Estimated by a model fitted to DFT

When Fd-3m LuIr2(110) on P63/mmc V2GaC(10-10) is calculated with ML-estimated r2SCAN+rVV10, the separation work is 2.91 J m⁻².
When a film of RuAl(110) on ZnTiO₃(10−14) is calculated with ML-estimated r2SCAN+rVV10 (remark: this method failed a lab check: a work of adhesion's change between two substrates), the ideal work of separation (W_sep) is 1.69 J m⁻².
When orthorhombic Ru₅Si₃(100) on a cubic SrTiO₃(100) substrate is calculated with ML-estimated r2SCAN+rVV10 (remark: this method failed a lab check: work of separation), the separation work is 1.88 J m⁻².
We ran ML-estimated r2SCAN+rVV10 on cubic ZrC(100) on a tetragonal WSi₂(110) substrate and found that its separation work is 2.73 J m⁻².
When orthorhombic Sr₂In₂O₅(100) on a cubic ZnTe(110) substrate is calculated with ML-estimated r2SCAN+rVV10, the separation work is 1.56 J m⁻².
We ran ML-estimated r2SCAN+rVV10 on tetragonal VNi₃(112) on a cubic Pd₃Sn(111) substrate and found that its separation work is 3.69 J m⁻².
We ran ML-estimated r2SCAN+rVV10 on cubic HfRu(100) on a cubic VN(100) substrate and found that its separation work is 3.68 J m⁻².
When hexagonal C(0001) on a hexagonal Ru₇B₃(0001) substrate is calculated with ML-estimated r2SCAN+rVV10, the separation work is 1.22 J m⁻².
When cubic RbH(110) on a monoclinic BiScO₃(010) substrate is calculated with ML-estimated r2SCAN+rVV10, the separation work is 1.23 J m⁻².
We ran ML-estimated r2SCAN+rVV10 on ε-Ni₃N(0001) on a bct In(101) substrate and found that its separation work is 2.85 J m⁻².
When a film of Ti(0001) on LiYF₄(112) is calculated with ML-estimated r2SCAN+rVV10 (remark: this method failed a lab check: a work of adhesion's change between two substrates), the ideal work of separation (W_sep) is 1.09 J m⁻².
When P-3m1 HfS2(0001) on Fm-3m KF(100) is calculated with ML-estimated r2SCAN+rVV10, the separation work is 0.2 J m⁻².
We ran ML-estimated r2SCAN+rVV10 on tetragonal TaRu(101) on a trirutile ZnSb₂O₆(100) substrate (remark: this method failed a lab check: work of separation) and found that its separation work is 4.45 J m⁻².
We ran ML-estimated r2SCAN+rVV10 on tetragonal Hf₂Ge(101) on a hexagonal Pr(0001) substrate and found that its separation work is 2.41 J m⁻².
We ran ML-estimated r2SCAN+rVV10 on Fm-3m HoTe(100) on Fm-3m Rb2PtCl6(100) (remark: this method failed a lab check: work of separation) and found that its separation work is 0.46 J m⁻².
We ran ML-estimated r2SCAN+rVV10 on B1 NdSb(100) on a cubic NaCl(100) substrate (remark: this method failed a lab check: work of separation) and found that its separation work is 0.21 J m⁻².